Machine-learning estimates, not calculations

Crystal; Space group; Case; Theory; Remark; Result
ZB GaAs; -; indium replacing a gallium atom next to a La_Ga substitution; surrogate HSE06; -; binding energy for E_F pinned at the conduction band's bottom -0.03 eV
TiO2; I41/amd; Sb on interstitial sites with charge +1, anatase; surrogate r2SCAN; -; energy barrier for diffusion (excluding formation) 1.05 eV
wurtzite AlN; -; O on N's site next to interstitial Cl; ML-estimated HSE06; shallow levels aren't counted; transition level above valence band (+1/0) 2.14 eV
InGaZnO4; P2/m; hafnium substituting for gallium paired with a phosphorus atom occupying a zinc site, an ordered alloy; ML-predicted HSE06; -; fixed-charge binding energy (q = +2) -0.03 eV
zinc-blende SiGe; -; Sn on Ge's site next to Zn on Ge's site, an ordered alloy; ML-HSE06; -; neutral-state association energy 0.14 eV
wurtzite GaN; P63mc; nearest-neighbor pair of substitutional molybdenum on the gallium sublattice and carbon on the nitrogen site; ML-predicted HSE06; shallow levels aren't counted; E(+2/+1) − E_VBM 1.48 eV
Y3Al5O12; Ia-3d; vacancy-mediated Se_O (V_O partner) with charge +2, garnet; ML-estimated r2SCAN; -; activation energy for migration 2.19 eV
polar orthorhombic HfO2; -; one Ni atom in place of a host Hf atom with the Nb-on-Hf substitution as its nearest neighbour; ML-predicted HSE06; shallow levels aren't counted; (-2/-3) level measured from the valence band maximum 4.79 eV
β-Ga2O3; -; Zr on Ga's site next to interstitial Li; surrogate HSE06; -; E_B (neutral) -0.39 eV
zinc-blende AlAs; -; nearest-neighbour pair of the C_i defect and the Nb-on-Al substitution; ML-HSE06; -; binding energy (positive if they attract) (Fermi level at the conduction band's bottom) 0.98 eV
zinc-blende GaSb; -; complex of substitutional Ti on the Ga site and a vacant Ga site at nearest-neighbour separation; ML-estimated HSE06; -; equilibrium binding energy at the valence band's top 0.4 eV
α-quartz SiO2; -; substitutional Mg on the Si sublattice beside substitutional Be on the Si sublattice; ML-predicted HSE06; -; reaction energy gain for Be_Si(-1) + Mg_Si(-1) → Be_Si–Mg_Si(-2) 0.88 eV